Rough figures, taken from calculations and perturbed at random.

At the approximate HSE06 level, the charge-state transition level (0/1-) under the CBM for oxygen-site chlorine next to zirconium-site niobium in baddeleyite (ZrO₂) is about 0.2 eV.
If you need the charge-state transition level (1+/1-) under the CBM for oxygen-site nitrogen next to oxygen-site sulfur in monoclinic HfO₂ (remark: a level of N_O–S_O may be missing), approximate HSE06 gives 2.5 eV.
Next is calcium-site sodium next to a vacancy on the calcium sublattice in cubic CaF₂ (remark: the host may rearrange around Na_Ca–v_Ca(-1)), where approximate HSE06 puts the charge-state transition level (1-/2-) under the CBM at 7.1 eV.
Estimated charge-state transition level (2+/1+) under the CBM for aluminum-site hafnium next to aluminum-site titanium in AlN (approximate HSE06): 2.80 eV.
Approximate HSE06 | hafnium-site scandium next to a vacancy on the oxygen sublattice in HfZrO₄ (Pc, #7, atomically ordered alloy) | charge-state transition level (1+/0) under the CBM | 1.12 eV
The value we adopt for the approximate HSE06 charge-state transition level (2-/3-) under the CBM of silicon-site phosphorus next to silicon-site titanium in β-Si₃N₄ (remark: some electrons of P_Si–Ti_Si(-3) may be the host's own) is about -0.06 eV.
For the charge-state transition level (5+/3+) under the CBM of oxygen-site nitrogen next to lanthanum-site zirconium in hexagonal La₂O₃ (remark: the host may rearrange around N_O–Zr_La(+5); N_O–Zr_La(+5) may not be converged), approximate HSE06 yields about 3.59 eV.
